Learned estimates of DFT results for possibly hypothetical materials (not calculations).

Calculations on amorphous Ge0.84Si0.16O2 with ML-r²SCAN+rVV10 (remark: a learned potential made the glass) yield a Young's modulus of 46.2 GPa.

Calculations on amorphous Hf33Co30Zr29La8 oxide with ML-r²SCAN+rVV10 (remark: a learned potential made the glass) yield a Young's modulus of 124 GPa.

Calculations on amorphous GeO2-Ga2O3-SiO2 (32.7 mol% SiO2 and 21.2 mol% Ga2O3, balance GeO2) with ML-r²SCAN+rVV10 (remark: a learned potential made the glass) yield a Young's modulus of 60 GPa.

Calculations on amorphous B2O3/La2O3-doped SiO2 (8.7 mol% B2O3 and 7.6 mol% La2O3) with ML-r²SCAN+rVV10 (remark: a learned potential made the glass) yield a Young's modulus of 57 GPa.

Calculations on amorphous SiO2-doped PbO (14 mol% SiO2) with ML-r²SCAN+rVV10 (remark: a learned potential made the glass) yield a Young's modulus of 32.4 GPa.

Calculations on amorphous SnO2-SiO2-PbO (20 mol% SiO2 and 14 mol% PbO, balance SnO2) with ML-r²SCAN+rVV10 (remark: a learned potential made the glass) yield a Young's modulus of 87 GPa.

Calculations on amorphous Ni53B28Ta19 with ML-r2SCAN (remark: a learned potential made the glass; the modulus is about 15% above a fully relaxed glass's) yield a Young's modulus of 184 GPa.

With ML-r²SCAN+rVV10, we obtain for amorphous In2O3-SiO2-SnO2-ZrO2 (25.8 mol% In2O3, 13.8 mol% SnO2 and 13.8 mol% ZrO2, balance SiO2) (remark: a learned potential made the glass) a Young's modulus of 95 GPa.

With ML-r²SCAN+rVV10, we obtain for amorphous Si0.81Nb0.19O0.76N0.89 (remark: a learned potential made the glass) a Young's modulus of 152 GPa.

With ML-r²SCAN+rVV10, we obtain for amorphous P71Zr29 (2.352 g/cc) (remark: a learned potential made the glass) a Young's modulus of 99 GPa.

With ML-r²SCAN+rVV10, we obtain for amorphous Te61Ge24As15 (remark: a learned potential made the glass) a Young's modulus of 20.9 GPa.

Calculations on amorphous Sr50Y27P23 oxide with ML-r²SCAN+rVV10 (remark: a learned potential made the glass) yield a Young's modulus of 64 GPa.

With ML-r2SCAN, we obtain for amorphous Y85Ti15 (remark: a learned potential made the glass; the modulus is about 15% above a fully relaxed glass's) a Young's modulus of 38.6 GPa.

With ML-r²SCAN+rVV10, we obtain for amorphous Al42Si37Ca21 oxide (remark: a learned potential made the glass) a Young's modulus of 86 GPa.

With ML-r²SCAN+rVV10, we obtain for amorphous Ti65Nb25La10 oxide (remark: a learned potential made the glass) a Young's modulus of 105 GPa.

With ML-r²SCAN+rVV10, we obtain for amorphous P63As19Se18 (remark: a learned potential made the glass) a Young's modulus of 24.6 GPa.

Calculations on amorphous TeO2-TiO2 (32 mol% TiO2, balance TeO2) with ML-r²SCAN+rVV10 (remark: a learned potential made the glass) yield a Young's modulus of 56 GPa.

With ML-r²SCAN+rVV10, we obtain for amorphous Zn43Sn33Si24 oxide (remark: a learned potential made the glass) a Young's modulus of 98 GPa.

With ML-r²SCAN+rVV10, we obtain for amorphous Al2O3-TiO2-ZnO (34.2 mol% Al2O3 and 28.2 mol% ZnO, balance TiO2) (remark: a learned potential made the glass) a Young's modulus of 129 GPa.

Calculations on amorphous Ni56Au24Zr20 oxide with ML-r²SCAN+rVV10 (remark: a learned potential made the glass) yield a Young's modulus of 92 GPa.

Calculations on amorphous La0.73Al0.15B0.12O0.14N0.91 with ML-r²SCAN+rVV10 (remark: a learned potential made the glass) yield a Young's modulus of 72 GPa.

Calculations on amorphous Te16In10Ge8S66 with ML-r²SCAN+rVV10 (remark: a learned potential made the glass) yield a Young's modulus of 19.8 GPa.

With ML-r²SCAN+rVV10, we obtain for amorphous Se40S31Sb29 (remark: a learned potential made the glass) a Young's modulus of 18.1 GPa.

Calculations on amorphous B0.73Mg0.27O1.17N0.13 with ML-r²SCAN+rVV10 (remark: a learned potential made the glass) yield a Young's modulus of 66 GPa.